ML estimates for real and hypothetical materials (not first-principles results).

With ML-r²SCAN+SOC, we obtain for KBaScCl6 (P-31c) a valence spin splitting coefficient α of 0.0000 eV Å.
With ML-r²SCAN+SOC, we obtain for Rb2(N3)Cl (P4/mbm) a valence spin splitting coefficient α of 0.0000 eV Å.
With ML-r²SCAN+SOC, we obtain for K2Be3Nb2Pd3Se12 (Pbam) a valence spin splitting coefficient α of 0.0000 eV Å.
With ML-r²SCAN+SOC, we obtain for Y6Be3Nb6ZnO28 (Cc) a valence spin splitting coefficient α of 0.0636 eV Å.
Calculations on NaLuGeO4 (P1) with ML-r²SCAN+SOC yield a valence spin splitting coefficient α of 0.0930 eV Å.
With ML-r²SCAN+SOC, we obtain for CaTeO4 (P2_1/c) a valence spin splitting coefficient α of 0.0000 eV Å.
Calculations on Ca2Mg4SnSb2Cl8 (C2/m) with ML-r²SCAN+SOC yield a valence spin splitting coefficient α of 0.0000 eV Å.
With ML-r²SCAN+SOC, we obtain for CsDy3Se5 (I-4) a valence spin splitting coefficient α of 0.0842 eV Å.
Calculations on RbCa2Cd2Sb3 (P-1) with ML-r²SCAN+SOC yield a valence spin splitting coefficient α of 0.0000 eV Å.
With ML-r²SCAN+SOC, we obtain for Rb3HfTh2Ag3Se9 (P2/c) a valence spin splitting coefficient α of 0.0000 eV Å.
Calculations on Ag3As3O6(PO4)2 (P2_1/c) with ML-r²SCAN+SOC yield a valence spin splitting coefficient α of 0.0000 eV Å.
With ML-r²SCAN+SOC, we obtain for Sr3Sc2O6 (I4/mmm) a valence spin splitting coefficient α of 0.0000 eV Å.